Machine-learning estimates, not calculations

F on N's site next to interstitial vanadium (V, which isn't a vacancy) in wurtzite GaN (space group P63mc) was studied in ML-estimated DFT-HSE06, where its complex binding energy (positive if bound) for F_N[0] + vanadiumᵢ[0] ⇌ (F_N-vanadiumᵢ)[0] equals 1.13 eV.

Nitrogen on the oxygen site adjacent to sodium on the germanium site in alpha-quartz GeO₂ (space group P3₁21) was studied in surrogate DFT-HSE06, where its complex binding energy (positive if bound) for N_O[0] + Na_Ge[2−] ⇌ (N_O-Na_Ge)[2−] equals 1.37 eV.

Within estimated DFT-HSE06, calcium on the aluminum site adjacent to germanium on the aluminum site in theta-Al₂O₃ (remark: shallow levels aren't counted) is found to have a transition level ε(0/2−) measured from the VBM of 5.65 eV.

Li on Zr's site next to Sc on Hf's site in HfZrO4 (space group Pc) (an ordered alloy) was studied in estimated DFT-HSE06 (remark: shallow levels aren't counted), where its transition level ε(2−/4−) measured from the VBM equals 1.93 eV.

Au on C's site next to S on C's site in 4H-SiC (space group P63mc) was studied in surrogate DFT-HSE06 (remark: shallow levels aren't counted), where its transition level ε(0/−) measured from the VBM equals 2.23 eV.

Sc on Be's site next to a vacancy of O in wurtzite BeO (space group P63mc) was studied in surrogate DFT-HSE06 (remark: shallow levels aren't counted), where its transition level ε(2−/3−) measured from the VBM equals 8.3 eV.

Within ML-estimated DFT-HSE06, iodine on the oxygen site adjacent to sulfur on the oxygen site in monoclinic ZrO₂ is found to have a complex binding energy (positive if bound) for n-type limit, EF = Ec of 0.62 eV.

Arsenic on the nitrogen site adjacent to a chromium interstitial in wurtzite AlN was studied in estimated DFT-HSE06, where its complex binding energy (positive if bound) for As_N[0] + Crᵢ[0] ⇌ (As_N-Crᵢ)[0] equals 0.54 eV.

Within ML-predicted DFT-HSE06, selenium on the nitrogen site adjacent to tin on the silicon site in β-Si₃N₄ (space group P6₃/m) is found to have a complex binding energy (positive if bound) for Se_N[+] + Sn_Si[2−] ⇌ (Se_N-Sn_Si)[−] of 2.06 eV.

N on O's site next to Sc on Hf's site in monoclinic HfO2 (space group P21/c) was studied in ML-predicted DFT-HSE06, where its complex binding energy (positive if bound) for N_O[2+] + Sc_Hf[−] ⇌ (N_O-Sc_Hf)[+] equals 0.81 eV.

Substitutional aluminum adjacent to substitutional zirconium in diamond cubic Si (space group Fd3̄m) was studied in ML-predicted DFT-HSE06, where its complex binding energy (positive if bound) for Al_Si[−] + Zr_Si[0] + 2 h⁺ ⇌ (Al_Si-Zr_Si)[+] equals 0.47 eV.

Migration of the platinum interstitial in zinc blende ZnTe (space group F4̄3m) (neutral) was studied in ML-estimated DFT-r2SCAN, where its migration barrier equals 0.63 eV.

Silicon on the zinc site adjacent to tin on the zinc site in cubic ZnS was studied in ML-DFT-HSE06 (remark: shallow levels aren't counted), where its transition level ε(2+/0) measured from the VBM equals 2.33 eV.

Within ML-predicted DFT-HSE06, Ca on Ga's site next to a vacancy of Ga in β-Ga2O3 (space group C2/m) (remark: shallow levels aren't counted) is found to have a transition level ε(2−/3−) measured down from the CBM of 1.9 eV.

Migration of the antimony interstitial in rock salt MgO (space group Fm3̄m) (+3 charge state) was studied in ML-DFT-r2SCAN, where its migration barrier equals 2.32 eV.

Germanium on the cadmium site adjacent to tin on the cadmium site in sphalerite-type CdTe was studied in estimated DFT-HSE06, where its complex binding energy (positive if bound) for EF = Ev + Eg/2 equals 0.01 eV.

Within surrogate DFT-HSE06, niobium on the titanium site adjacent to a carbon interstitial in rutile TiO₂ (space group P4₂/mnm) is found to have a complex binding energy (positive if bound) for Nb_Ti[+] + Cᵢ[−] ⇌ (Nb_Ti-Cᵢ)[0] of 0.24 eV.

Migration of the W_C–V_C pair in diamond-cubic C (space group Fd3̄m) (-1 charge state) was studied in ML-estimated DFT-r2SCAN, where its migration barrier equals 7.8 eV.

Aluminum on the molybdenum site adjacent to phosphorus on the molybdenum site in 2H-MoS₂ (space group P6₃/mmc) was studied in ML-estimated DFT-HSE06, where its complex binding energy (positive if bound) for Al_Mo[2−] + P_Mo[−] ⇌ (Al_Mo-P_Mo)[3−] equals -0.3 eV.

Within ML-predicted DFT-r2SCAN, migration of the bismuth interstitial in garnet Y₃Al₅O₁₂ (space group Ia3̄d) (+3 charge state) is found to have a migration barrier of 1.46 eV.

Migration of the germanium interstitial in zinc blende AlAs (space group F4̄3m) (neutral) was studied in ML-DFT-HSE06, where its migration barrier equals 1.01 eV.

Aluminum on the gallium site adjacent to beryllium on the gallium site in zinc blende GaAs (space group F4̄3m) was studied in ML-estimated DFT-HSE06, where its complex binding energy (positive if bound) for neutral pair from neutral constituents equals -0.02 eV.

Within estimated DFT-HSE06, boron on the lanthanum site adjacent to silicon on the lanthanum site in hexagonal La₂O₃ is found to have a complex binding energy (positive if bound) for B_La[+] + Si_La[+] ⇌ (B_La-Si_La)[2+] of 0.54 eV.

Lanthanum on the tin site adjacent to a hydrogen interstitial in rutile SnO₂ was studied in ML-estimated DFT-HSE06 (remark: shallow levels aren't counted), where its transition level ε(+/0) measured down from the CBM equals 2.39 eV.

Within ML-predicted DFT-HSE06, antimony on the indium site adjacent to antimony on the indium site in indium gallium zinc oxide (InGaZnO₄) (space group P2/m) (ordered alloy structure) is found to have a complex binding energy (positive if bound) for Sb_In[2+] + Sb_In[2+] + 2 e⁻ ⇌ (Sb_In-Sb_In)[2+] of -0.98 eV.

Within surrogate DFT-HSE06, Mo on Ce's site next to interstitial N in ceria (CeO2) (space group Fm-3m) (remark: shallow levels aren't counted) is found to have a transition level ε(3+/+) measured from the VBM of 1.78 eV.

Within ML-predicted DFT-HSE06, Mo migration by the interstitial mechanism in ZnSe (space group F-43m) (zinc-blende, charge +1) is found to have a migration barrier of 1.1 eV.

Boron on the silicon site adjacent to magnesium on the hafnium site in hafnon (HfSiO₄) was studied in ML-DFT-HSE06, where its complex binding energy (positive if bound) for n-type limit, EF = Ec equals -0.74 eV.

Migration of the K_In–V_In pair in zinc blende InP (space group F4̄3m) (-5 charge state) was studied in surrogate DFT-HSE06, where its migration barrier equals 2.09 eV.

Migration of the Ga_Ge–V_Ge pair in diamond-cubic Ge (space group Fd3̄m) (-1 charge state) was studied in estimated DFT-r2SCAN, where its migration barrier equals 0.97 eV.

Within ML-predicted DFT-HSE06, iron on the tungsten site adjacent to titanium on the tungsten site in 2H-WS₂ is found to have a complex binding energy (positive if bound) for neutral pair from neutral constituents of 0.09 eV.

Migration of the palladium interstitial in tetragonal SnO (space group P4/nmm) (+1 charge state) was studied in estimated DFT-r2SCAN, where its migration barrier equals 0.55 eV.